Surrogate-model predictions

Task: estimate the surrogate r²SCAN+rVV10 result for Cmcm ScSi (001) deposited on R3c BiAlO3 (11-20) (remark: this method failed a lab check: work of separation).
Answer: W_sep 2.2 J/m2

Q: What does surrogate r²SCAN+rVV10 give for C2/c Pd5B2 (100) deposited on Pnma LaGaO3 (100) (remark: this method failed a lab check: work of separation)?
A: The W_sep is 1.3 J/m2.

Task: estimate the surrogate r²SCAN+rVV10 result for Cc Cu2GeSe3(010) on Fm-3m Li2Te(110).
Answer: W_sep 0.4 J/m2

Q: What does surrogate r²SCAN+rVV10 give for Fm-3m Yb (111) deposited on Pm-3m SrTiO3 (100) (remark: this method failed a lab check: work of separation)?
A: The W_sep is 2 J/m2.

Q: What does surrogate r²SCAN+rVV10 give for Pm-3m Ti3AlN (100) deposited on P4/mmm BaNb4O6 (100)?
A: The W_sep is 4.4 J/m2.

Q: What does surrogate r²SCAN+rVV10 give for Fm-3m KCl (100) deposited on P6_3/mmc K3Bi (0001)?
A: The W_sep is 0.2 J/m2.

Task: estimate the surrogate r²SCAN+rVV10 result for Sc (0001) in contact with ZrSi (111) (FeB structure) (remark: this method has passed no lab check, and failed one on pairs that react).
Answer: W_sep 3 J/m2